A machine-learned model estimated all of the following values to approximate the stated functional; they are not calculations or measurements. Some random noise has been added.

In the case of the PdGe/Ge(001) interface with a single H interstitial (remark: an idealized interface), the segregation energy (best interface site versus semiconductor bulk, negative values favour pile-up) from ML-r2SCAN is -0.7 eV.
Question: For Ti (hcp) on Si(001) with P on a host lattice site at the interface (remark: an idealized interface), what is the interface segregation energy (lowest-energy interface site minus semiconductor bulk site) in ML-r2SCAN? Answer: -1.1 eV.
Checked the ML-HSE06 binding energy (drop in energy from two distant neutral defects to one neutral pair) for the Al_In substitutional defect paired with substitutional Cr on the In site at nearest-neighbour distance in bixbyite In2O3 and got about 0.1 eV.
Within ML-HSE06, the pair binding energy (neutral charge states, negative if unbound) for one Ru atom in an interstitial position in the first coordination shell of substitutional Sb in Ge (Fd-3m) comes to 0.5 eV.
The predicted work of separation for NiGe(011) (MnP structure) coated with Au(001), with 7.5e14 Si atoms per square centimetre at the boundary (remark: this method has passed no lab check, and failed one on pairs that react), using ML-r2SCAN+rVV10, is 2.5 J/m².
Modelling an interstitial Cl atom and Ba substituting for Ti on neighbouring sites in rutile TiO2 (remark: all defects neutral) with ML-HSE06, one finds that the pairwise binding energy is 1.7 eV.
For the Ir(001)/corundum-type Al2O3(0001) boundary decorated with 8.5e14 atoms/cm² of B (remark: this method failed a lab check: a work of adhesion's change between two substrates), the work of separation after relaxation at the ML-r2SCAN+rVV10 level of theory is about 2.08 J/m2.
With ML-HSE06, the binding energy for monolayer MoSe2 with Si substituting for Se sitting right next to a single C atom replacing Se (remark: all defects neutral) is 0.87 eV.
For the interstitial binding energy (relative to the existing neutral cluster and a distant neutral interstitial, positive if bound) for a monovacancy with two Te substituted in its first shell in silicon after capturing an extra Cl atom between lattice sites, the ML-HSE06 value is about 3.4 eV.
Question: For the Sn(100)-on-C54-type TiSi2(010) interface carrying an amount of F equivalent to 3/4 ML (remark: not checked against measurements), what is the relaxed separation work (lower of the values for leaving the impurity on the film or on the substrate) in ML-r2SCAN? Answer: 0.02 J/m2.
In this work, the interfacial work of separation (both surfaces relaxed, impurity retained by the one that binds it more strongly) for Ir(111) in contact with M′-fergusonite-type YTaO4(010) across an interface containing 1/2 ML of B (remark: this method failed a lab check: a work of adhesion's change between two substrates) at the ML-r2SCAN+rVV10 level is 1.89 J/m².
For the nearest-neighbour pair of a single Na interstitial and Sc on a host lattice site in Si (remark: all defects neutral), the ML-HSE06 binding energy is 1.87 eV.
[ML-r2SCAN] The film-substrate work of separation (including relaxation, with the impurity remaining on the surface where it is more stable) for HfSiO4(101) (zircon structure) coated with Cu(001), with 6.0e14 atoms/cm² of O at the boundary (remark: not checked against measurements) is 0.81 J/m².
Within the ML-HSE06 approximation, the neutral complex binding energy for vanadium on a host lattice site and Cl at a site normally held by Ge on neighbouring sites in germanium takes the value 2.0 eV.
